Machine-learning estimates, not calculations

Within ML-predicted r²SCAN+rVV10, I4/m Nb5Se4(110) on I-42d AgAlSe2(110) (remark: this method failed a lab check: work of separation) is found to have a separation work of 0.66 J/m^2.